## C16H10O10Bi2 (P-1)
ML-r²SCAN+rVV10 results
bulk modulus: 23.9 GPa

## Mn2VO4 (Cm)
ML-r²SCAN+U results
bulk modulus: 160 GPa

## NaCoCrF6 (P-31c)
ML-r²SCAN+U results
bulk modulus: 56 GPa

## SrMgPF (P4/nmm)
ML-r2SCAN results
bulk modulus: 56 GPa

## LaPO4 (I41/amd)
ML-r2SCAN results
bulk modulus: 128 GPa

## Hf2Ni2Zn3 (C2/m)
ML-r2SCAN results
bulk modulus: 143 GPa

## Au3Sn4 (C2/m)
ML-r2SCAN results
bulk modulus: 77 GPa

## C30H32N2O2S2Si2 (P-1)
ML-r²SCAN+rVV10 results
bulk modulus: 11.6 GPa